Predictions of a model fitted to DFT (not calculations).

compound	space group	system	functional	m_e* [m0]
In5As3Se3	Cm	-	ML-r2SCAN	0.081
monoclinic AsH	C2/m, no. 12	-	ML-r2SCAN+rVV10	0.266
RbBaLaHoGa3O9	C2	-	ML-r2SCAN+U	0.44
cubic Ca₃AsI₃	I4₁32, no. 214	-	ML-r2SCAN+rVV10	0.58
triclinic C₁₇H₁₂F₄O	P-1, no. 2	-	ML-r2SCAN+rVV10	6.8
RbCdAlF6	Imma	-	ML-r2SCAN	0.61
trigonal Nb₃PtI₄Cl₃	P3m1, no. 156	-	ML-r2SCAN+rVV10	2.38
tetragonal TlLiZnSe₂	I-4m2, no. 119	-	ML-r2SCAN	0.30
monoclinic PuHf₃Th₃ZrO₁₆	C2/m, no. 12	carriers: electrons	ML-HSE06 with spin-orbit coupling where it matters, over all directions	15.7
C8H7BrO2Ru	P-1	-	ML-r2SCAN+rVV10	5.8
triclinic CaSc₂F₈	P1, no. 1	-	ML-r2SCAN	13.7
triclinic C₁₉H₂₁NO₃	P1, no. 1	-	ML-r2SCAN+rVV10	7.8
hexagonal Kr (krypton)	P6₃/mmc, no. 194	-	ML-r2SCAN+rVV10	0.45
monoclinic Ac₅Dy₆Bi₅O₂₄	P2₁/c, no. 14	-	ML-r2SCAN	1.04
Na3VSe4	I-42d	-	ML-r2SCAN+rVV10	2.24
CsPaP2	R-3m	-	ML-r2SCAN	4.0
monoclinic Rb₂CaPaSe₄	P2/m, no. 10	-	ML-r2SCAN+rVV10	5.2
orthorhombic SrThSc₆Co₃S₁₅	Pnma, no. 62	-	ML-r2SCAN	3.4
Ce3AgGeS7	P63	-	ML-r2SCAN	16.4
hexagonal Sr₇B₄O₁₃	P-6m2, no. 187	-	ML-r2SCAN+rVV10	0.55
orthorhombic BaCaMgAs₂	Cmc2₁, no. 36	-	ML-r2SCAN+rVV10	0.39
trigonal Rb₃CsCo₂Br₈	P-3m1, no. 164	-	ML-r2SCAN+U+rVV10	23.5
monoclinic Na₄Mn₅O₁₂	C2, no. 5	-	ML-r2SCAN	4.3
triclinic Mg₇MnTi₄O₁₆	P-1, no. 2	-	ML-r2SCAN+U	8.7
orthorhombic NbO(AsO₄)	Pna2₁, no. 33	-	ML-r2SCAN	1.40
C10H18P2O2	P-4	-	ML-r2SCAN+rVV10	2.43
rhombohedral Ba₆Ti₃Fe₄Au₄S₈O₁₄	R3, no. 146	-	ML-r2SCAN	7.2
orthorhombic GePTe	Pnna, no. 52	-	ML-HSE06 with spin-orbit coupling where it matters, over all directions	0.55
orthorhombic Ag₂MnGeSe₄	Pmn2₁, no. 31	-	ML-r2SCAN+rVV10	0.167
tetragonal FrNa₂PuMn₂O₈	P4/mmm, no. 123	-	ML-r2SCAN+U	1.44
monoclinic Ag₂TeSeS₂	Cc, no. 9	-	ML-r2SCAN+rVV10	0.58
orthorhombic AgSbSe₂ (silver antimony selenide)	Pnma, no. 62	-	ML-r2SCAN	0.41